{"formula": "PdPt8", "sg": "I4/mmm", "case": "neutral Pt vacancy, Pt-rich", "xc": "ML-DFT-r2SCAN", "formation energy [eV]": 0.66}
{"formula": "Sc4Pt3Nb", "sg": "R-3m, no. 166", "case": "neutral missing Nb atom, Nb-rich", "xc": "ML-DFT-r2SCAN", "formation energy [eV]": 0.28}
{"formula": "Si3PdN", "sg": "P-4m2", "case": "neutral Si vacancy, Si-rich", "xc": "ML-DFT-r2SCAN", "formation energy [eV]": 0.36}
{"formula": "SmNb8GeC2", "sg": "C2/m, no. 12", "case": "neutral missing Ge atom, Ge-rich", "xc": "ML-DFT-r2SCAN", "formation energy [eV]": 3.68}
{"formula": "Ca3YSi4", "sg": "Pmm2", "case": "neutral Si vacancy, Si-rich", "xc": "ML-DFT-r2SCAN", "formation energy [eV]": 1.85}
{"formula": "Sc16Mn4Cu9Pt3", "sg": "Amm2", "case": "neutral Pt vacancy, Pt-rich", "xc": "ML-DFT-r2SCAN", "formation energy [eV]": 3.28}
{"formula": "PrNiMn4", "sg": "Cmcm", "case": "neutral Pr vacancy, Pr-rich", "xc": "ML-DFT-r2SCAN", "formation energy [eV]": 2.93}
{"formula": "Nb2Co3Pt3", "sg": "Pmmm", "case": "neutral Co vacancy, Co-rich", "xc": "ML-DFT-r2SCAN", "formation energy [eV]": 1.42}
{"formula": "Ba2PuO2(AsO4)2", "sg": "C2/m", "case": "neutral O vacancy, O-rich", "xc": "ML-r2SCAN+U", "formation energy [eV]": 1.65}
{"formula": "VWSe4", "sg": "Pm, no. 6", "case": "neutral missing Se atom, Se-rich", "xc": "ML-r2SCAN+rVV10", "formation energy [eV]": 2.50}
{"formula": "Mn7Sr9", "sg": "I4/mmm, no. 139", "case": "neutral missing Mn atom, Mn-rich", "xc": "ML-DFT-r2SCAN", "formation energy [eV]": 0.49}
{"formula": "InRuO4", "sg": "P2/c, no. 13", "case": "neutral missing In atom, In-rich", "xc": "ML-DFT-r2SCAN", "formation energy [eV]": 6.88}